{"compound": "amorphous Ta64Mg32Nb4 oxide", "method": "ML-r²SCAN+rVV10", "remark": "a learned potential made the glass", "gravimetric density [g cm⁻³]": 6.8}
{"compound": "Si-B-O-N glass (cation ratio Si:B = 65:35, N/(N+O) = 0.83)", "method": "ML-r²SCAN+rVV10", "remark": "a learned potential made the glass", "gravimetric density [g cm⁻³]": 2.7}
{"compound": "amorphous Fe46P33Ga21", "method": "ML-DFT (r2SCAN)", "remark": "a learned potential made the glass", "gravimetric density [g cm⁻³]": 6.4}
{"compound": "ZrLuOx glass (Zr:Lu = 57:43)", "method": "ML-r²SCAN+rVV10", "remark": "a learned potential made the glass", "gravimetric density [g cm⁻³]": 7.1}
{"compound": "amorphous Ge18Se63Te19", "method": "ML-r²SCAN+rVV10", "remark": "a learned potential made the glass", "gravimetric density [g cm⁻³]": 4.5}
{"compound": "AlMgTiOx glass (Al:Mg:Ti = 58:37:5)", "method": "ML-r²SCAN+rVV10", "remark": "a learned potential made the glass", "gravimetric density [g cm⁻³]": 3.1}
{"compound": "non-crystalline Co–Ti–P (71 at.% Co, 16 at.% Ti and 13 at.% P)", "method": "ML-DFT (r2SCAN)", "remark": "a learned potential made the glass", "gravimetric density [g cm⁻³]": 7.6}
{"compound": "SiWOx glass (Si:W = 72:28)", "method": "ML-r²SCAN+rVV10", "remark": "a learned potential made the glass", "gravimetric density [g cm⁻³]": 3.4}
{"compound": "amorphous Ta43Ba29Se18Ge10 oxide", "method": "ML-r²SCAN+rVV10", "remark": "a learned potential made the glass", "gravimetric density [g cm⁻³]": 6.2}
{"compound": "TiScWOx glass (Ti:Sc:W = 41:38:21)", "method": "ML-r²SCAN+rVV10", "remark": "a learned potential made the glass", "gravimetric density [g cm⁻³]": 4.7}
{"compound": "amorphous W50Ni24P26", "method": "ML-DFT (r2SCAN)", "remark": "a learned potential made the glass", "gravimetric density [g cm⁻³]": 13.7}
{"compound": "TaWOx glass (Ta:W = 66:34)", "method": "ML-r²SCAN+rVV10", "remark": "a learned potential made the glass", "gravimetric density [g cm⁻³]": 6.6}
{"compound": "non-crystalline Ni–Ir–Al–P (71 at.% Ni, 13 at.% Ir, 10 at.% Al and 6 at.% P)", "method": "ML-DFT (r2SCAN)", "remark": "a learned potential made the glass", "gravimetric density [g cm⁻³]": 10.3}
{"compound": "non-crystalline Fe–Si–B–P (65 at.% Fe, 16 at.% Si, 4 at.% B and 15 at.% P)", "method": "ML-DFT (r2SCAN)", "remark": "a learned potential made the glass", "gravimetric density [g cm⁻³]": 6.6}
{"compound": "silicon titanium oxide glass (Si0.69Ti0.31O2)", "method": "ML-r²SCAN+rVV10", "remark": "a learned potential made the glass", "gravimetric density [g cm⁻³]": 2.5}
{"compound": "HfAlTiOx glass (Hf:Al:Ti = 58:22:20)", "method": "ML-r²SCAN+rVV10", "remark": "a learned potential made the glass", "gravimetric density [g cm⁻³]": 7.4}
{"compound": "non-crystalline Co–Zr–Fe–B (52 at.% Co, 18 at.% Zr, 16 at.% Fe and 14 at.% B)", "method": "ML-DFT (r2SCAN)", "remark": "a learned potential made the glass", "gravimetric density [g cm⁻³]": 7.8}
{"compound": "amorphous Nb16As16Te68", "method": "ML-r²SCAN+rVV10", "remark": "a learned potential made the glass", "gravimetric density [g cm⁻³]": 5.5}
{"compound": "amorphous Al77Sr17Si6 oxynitride with 19% N", "method": "ML-r²SCAN+rVV10", "remark": "a learned potential made the glass", "gravimetric density [g cm⁻³]": 3.3}
{"compound": "Si-Ca-O-N glass (cation ratio Si:Ca = 63:37, N/(N+O) = 0.42)", "method": "ML-r²SCAN+rVV10", "remark": "a learned potential made the glass", "gravimetric density [g cm⁻³]": 2.9}
{"compound": "BHfPOx glass (B:Hf:P = 41:32:27)", "method": "ML-r²SCAN+rVV10", "remark": "a learned potential made the glass", "gravimetric density [g cm⁻³]": 4.3}
{"compound": "HfMgZrLaOx glass (Hf:Mg:Zr:La = 51:19:16:14)", "method": "ML-r²SCAN+rVV10", "remark": "a learned potential made the glass", "gravimetric density [g cm⁻³]": 7.5}
{"compound": "BiLaCaOx glass (Bi:La:Ca = 75:17:8)", "method": "ML-r²SCAN+rVV10", "remark": "a learned potential made the glass", "gravimetric density [g cm⁻³]": 7.5}
{"compound": "NbZrYOx glass (Nb:Zr:Y = 54:38:8)", "method": "ML-r²SCAN+rVV10", "remark": "a learned potential made the glass", "gravimetric density [g cm⁻³]": 5.0}